Compound & Space group & Functional & Estimated band gap [eV] \\
\hline
Bi₅InSr₂ & I4/mmm, #139 & ML-HSE06 & 0.00 \\
CaO₇Rb₂V₂ & P2₁/c, #14 & ML-HSE06 & 5.18 \\
AlAu₃Bi₄La₂ & P4/mmm, #123 & ML-HSE06 & 0.00 \\
BeRbSbSe₂Si & P222₁, #17 & ML-HSE06+D3 & 1.61 \\
Al₄Sb₂SnTe & I4̄2m, #121 & ML-HSE06 with spin-orbit coupling & 1.32 \\
InSeTe & Pbca, #61 & ML-HSE06 & 1.14 \\
Na2FeAlSi4O12 & C2 & ML-HSE06 & 4.33 \\
Al₅Ge₂Li₅O₂₀Ti₃ & Imma, #74 & ML-HSE06 & 4.55 \\
B₁₆Se₁₉Zn₄ & I4̄, #82 & ML-evGW0 & 3.16 \\
C₁₉H₁₇NSc₂ & P1̄, #2 & ML-HSE06 & 3.20 \\
BeMgSe₄Si & I4̄, #82 & ML-HSE06 & 3.52 \\
In₁₀S₉Te₆ & Cmc2₁, #36 & ML-HSE06 & 1.93 \\
MgSn3As2Br2 & R-3m & ML-HSE06 & 0.14 \\
Ga₈HfS₂₈Sn₇ & P1, #1 & ML-DD-r2SCANH with spin-orbit coupling & 2.98 \\
MnAs4 & P21/c & ML-HSE06 & 0.04 \\
Cs₂PdS & Cmcm, #63 & ML-evGW0 & 1.79 \\
O₄OsPa & Cmmm, #65 & ML-HSE06 & 0.76 \\
Ag₁₆AlGa₁₅S₈Se₂₄ & P1, #1 & ML-HSE06 & 1.65 \\
NaMgTl3ZnF8 & P1 & ML-HSE06 & 4.88 \\
Tl2Pd3PtS6 & P-3m1 & ML-HSE06 & 1.32 \\
Bi₄Ca₂H₃I₃O₁₁Rb₆ & P2₁/m, #11 & ML-HSE06 & 3.46 \\
Hg₂MnMoO₆ & Pmmm, #47 & ML-HSE06 & 1.01 \\
C4H12CuNAs5 & Cc & ML-HSE06 & 2.13 \\
AgCl₄NaPd & Pcca, #54 & ML-HSE06 & 2.48 \\